OsAsS [P2_1/c] | ML-DFT-r2SCAN | predicted bandgap 1.25 eV
ZrTiCu [P4/mmm] | ML-DFT-r2SCAN | predicted bandgap 0.00 eV